In2Ge2O7 (space group No. 12) / ML-r2SCAN / average lattice thermal conductivity κL at 300 K without isotope scattering (Boltzmann transport equation, r2SCAN) 6.3 W m-1 K-1
AgCaPO4 (space group No. 63), for T = 300 K / ML-r2SCAN / isotopically pure lattice thermal conductivity 3.06 W m-1 K-1
Ce2LiKS4 (space group No. 63), for T = 300 K / ML-r2SCAN+rVV10 / isotopically pure lattice thermal conductivity 2.67 W m-1 K-1
BaGeAs2 (space group I-42d), temperature: 300 / ML-r2SCAN+rVV10 / average lattice thermal conductivity κL at 300 K without isotope scattering (Boltzmann transport equation, r2SCAN) 0.84 W m-1 K-1
Ga2BaSe2S2 (space group No. 66), for T = 300 K / ML-r2SCAN+rVV10 / isotopically pure lattice thermal conductivity 3.16 W m-1 K-1
Ga4CdAs4Se (space group No. 160) / ML-r2SCAN+rVV10 / average lattice thermal conductivity κL at 300 K without isotope scattering (Boltzmann transport equation, r2SCAN) 11.6 W m-1 K-1
BaSnGeP2 (space group P42mc), temperature: 300 / ML-r2SCAN / average lattice thermal conductivity κL at 300 K without isotope scattering (Boltzmann transport equation, r2SCAN) 1.12 W m-1 K-1
Ag2HgSiTe4 (space group Pc), temperature: 300 / ML-r2SCAN / average lattice thermal conductivity κL at 300 K without isotope scattering (Boltzmann transport equation, r2SCAN) 0.36 W m-1 K-1
K3Tb2LuSe2S4 (space group P21/m), at 300 K / ML-r2SCAN+rVV10 / isotopically pure lattice thermal conductivity 3.00 W m-1 K-1
C24H38Si2 (space group No. 2), temperature: 300 / ML-r2SCAN+rVV10 / average lattice thermal conductivity κL at 300 K without isotope scattering (Boltzmann transport equation, r2SCAN) 1.59 W m-1 K-1
EuSrGe5Sb4P4 (space group No. 9), temperature: 300 / ML-r2SCAN / average lattice thermal conductivity κL at 300 K without isotope scattering (Boltzmann transport equation, r2SCAN) 0.72 W m-1 K-1
NiTaRb2S4 (space group No. 70), for T = 300 K / ML-r2SCAN+rVV10 / isotopically pure lattice thermal conductivity 0.90 W m-1 K-1